Approximate values from a learned model for materials that may not exist.

Ga2Te3 in Imm2, No. 44 | ML-r²SCAN+rVV10 and r²SCAN | hole polaron mass 0.52 m_e
TiSnSr2O6 in P4mm, No. 99 | ML-r²SCAN | hole polaron mass 4.2 m_e